Machine-learning estimates, not calculations

Formula	Space group	System	Method	Result
Ge	-	pair made of F at an interstitial site and Cu at an interstitial site (F_{i}–Cu_{i})	estimated DFT-HSE06	complex binding energy for Cu_{i}^{+1} + F_{i}^{-1} → (Cu_{i}–F_{i})^{0} (positive = bound) 0.46 eV
cuprite Cu2O	-	pair made of a Cu monovacancy and a Ti-on-Cu substitution (V_{Cu}–Ti_{Cu})	surrogate DFT-HSE06	complex binding energy for Ti_{Cu}^{+1} + V_{Cu}^{-1} → (Ti_{Cu}–V_{Cu})^{0} (positive = bound) 0.84 eV
HfO2	Pca2_1, no. 29	pair made of a Sr-on-Hf substitution and a Ba-on-Hf substitution (Sr_{Hf}–Ba_{Hf})	ML-predicted DFT-HSE06	complex binding energy for Ba_{Hf}^{0} + Sr_{Hf}^{-2} → (Ba_{Hf}–Sr_{Hf})^{-2} (positive = bound) 0.62 eV
GaAs	-	pair made of an As monovacancy and a Ge-on-Ga substitution (V_{As}–Ge_{Ga})	ML-predicted DFT-HSE06	complex binding energy for neutral pair from neutral constituents (positive = bound) 1.48 eV
α-Al2O3	R-3c, no. 167	pair made of K at an interstitial site and an As-on-O substitution (K_{i}–As_{O})	ML-DFT-HSE06	complex binding energy for As_{O}^{0} + K_{i}^{+1} → (As_{O}–K_{i})^{+1} (positive = bound) 0.34 eV
3C-SiC	-	pair made of a Ni-on-Si substitution and C on the Si site (Ni_{Si}–C_{Si})	ML-predicted DFT-HSE06	complex binding energy for C_{Si}^{0} + Ni_{Si}^{0} → (C_{Si}–Ni_{Si})^{0} (positive = bound) 0.31 eV
β-Ga2O3	C2/m	Li on Ga's site next to Re on Ga's site	ML-predicted DFT-HSE06	complex binding energy for Fermi level at the host's own trapped hole's level (positive = bound) -0.26 eV
monoclinic ZrO2	-	pair made of a Fe-on-Zr substitution and a Fe-on-Zr substitution (Fe_{Zr}–Fe_{Zr})	ML-estimated DFT-HSE06	complex binding energy for Fermi level at the conduction band minimum (positive = bound) -0.61 eV
2H-WSe2	-	pair made of H at an interstitial site and a Sr-on-W substitution (H_{i}–Sr_{W})	estimated DFT-HSE06	complex binding energy for neutral pair from neutral constituents (positive = bound) 1.69 eV
ZnTe	-	pair made of a Te monovacancy and a Sc-on-Zn substitution (V_{Te}–Sc_{Zn})	estimated DFT-HSE06	complex binding energy for Sc_{Zn}^{+1} + V_{Te}^{+2} → (Sc_{Zn}–V_{Te})^{+3} (positive = bound) -0.51 eV
tetragonal TiSrO3	-	pair made of a Zn-on-Ti substitution and an Al-on-Ti substitution (Zn_{Ti}–Al_{Ti})	ML-DFT-HSE06	complex binding energy for Al_{Ti}^{-1} + Zn_{Ti}^{-2} → (Al_{Ti}–Zn_{Ti})^{-3} (positive = bound) -0.11 eV
quartz (SiO2)	P3_221, no. 154	pair made of Li at an interstitial site and K at an interstitial site (Li_{i}–K_{i})	ML-DFT-HSE06	complex binding energy for neutral pair from neutral constituents (positive = bound) 3.83 eV
CdTe	-	pair made of Be at an interstitial site and a Na-on-Cd substitution (Be_{i}–Na_{Cd})	surrogate DFT-HSE06	complex binding energy for neutral pair from neutral constituents (positive = bound) 2.36 eV
bixbyite In2O3	Ia-3	Re on In's site next to Zn on In's site	ML-estimated DFT-HSE06	complex binding energy for Fermi level in the middle of the gap (positive = bound) 1.73 eV
diamond cubic Si	Fd-3m	S on Si's site next to interstitial K	ML-estimated DFT-HSE06	complex binding energy for S_{Si}^{+1} + K_{i}^{+1} → (S_{Si}–K_{i})^{+2} (positive = bound) -0.06 eV
ZnO	-	pair made of Mn at an interstitial site and a Ge-on-Zn substitution (Mn_{i}–Ge_{Zn})	ML-predicted DFT-HSE06	complex binding energy for Ge_{Zn}^{+2} + Mn_{i}^{0} → (Ge_{Zn}–Mn_{i})^{+2} (positive = bound) 0.25 eV